Estimated by a model fitted to DFT

Fm-3m PtIn2(111) on I4/mmm In(001) by ML-estimated r²SCAN+rVV10 → work of separation 1.3 J/m²
La(001) on top of LaGaO<sub>3</sub>(010) by ML-estimated r²SCAN+rVV10 (remark: this method failed a lab check: a work of adhesion's change between two substrates) → work of separation 3.5 J/m²